Estimates, from a fitted model

For each compound: ML-estimated index of refraction; ML-estimated band-gap energy [eV]; ML-estimated Debye characteristic temperature [K]; ML-estimated enthalpy of formation from the elements [eV/atom]
Cs3CO3F (No. 167) = 1.6 5.2 163 -2.14
CuRb2Se2 = 2.2 1.7 167 -0.94
Mg2O7Ta2 = 2.0 4.4 477 -3.09
Na2Zn(CO3)2 = 1.6 5.4 442 -1.84
Sr3ZnO4 (Fm-3m) = 1.9 4.2 406 -2.74
Li0.96Na0.04BF4 = 1.3 11.7 262 -3.19
Bi0.1Sb1.9Te3 = 5.6 0.23 164 -0.13
Eu2NaO6Br = 1.9 2.3 321 -2.05